Machine-learning estimates, not calculations

Formula  Method  Remark  Work of separation [J/m²]
rock-salt MgO(100) covered by hcp Tl(0001)  ML-estimated r2SCAN+rVV10  this method failed a lab check: work of separation  0.5
C15 LuIr$_{2}$(110) covered by cubic VH$_{2}$(110)  ML-estimated r2SCAN+rVV10  -  3.9
tetragonal CuAl$_{2}$(211) covered by orthorhombic Y$_{4}$C$_{5}$(010)  ML-estimated r2SCAN+rVV10  -  2.6
Au(111)/S-ended 211 MAX-structured Ti$_{2}$SC(0001)  ML-estimated r2SCAN+rVV10  this method has passed no lab check, and failed one on pairs that react  1
brownmillerite Ba$_{2}$In$_{2}$O$_{5}$(100) covered by hexagonal NbN(10$\bar{1}$2)  ML-estimated r2SCAN+rVV10  this method failed a lab check: work of separation  5
C15 NdPt$_{2}$(110) covered by hexagonal Hf$_{5}$Ge$_{3}$(10$\bar{1}$0)  ML-estimated r2SCAN+rVV10  -  4.3
cubic CaO(100) covered by cubic TiRu(100)  ML-estimated r2SCAN+rVV10  this method failed a lab check: work of separation  1.3
trigonal SrZn$_{2}$P$_{2}$(0001) covered by L12 VRh$_{3}$(111)  ML-estimated r2SCAN+rVV10  this method failed a lab check: work of separation  2.4
monoclinic Pt$_{6}$Si$_{5}$(001) covered by C15 NdMg$_{2}$(111)  ML-estimated r2SCAN+rVV10  -  3.5
cubic TiN(100) covered by C15 PrMg$_{2}$(111)  ML-estimated r2SCAN+rVV10  -  1.7
hexagonal MoSe$_{2}$(0001) covered by tetragonal Nb$_{21}$S$_{8}$(100)  ML-estimated r2SCAN+rVV10  this method failed a lab check: work of separation  1
Fm-3m RbH(100) on P63/mmc BN(0001)  ML-estimated r2SCAN+rVV10  -  0.3